Surrogate-model predictions for possibly hypothetical materials:

crystal & symmetry & functional & bulk resistivity at room temperature [micro-ohm cm] \\
\hline
TaScN$_{2}$ & No. 166 & ML-PBEsol & 18.8 \\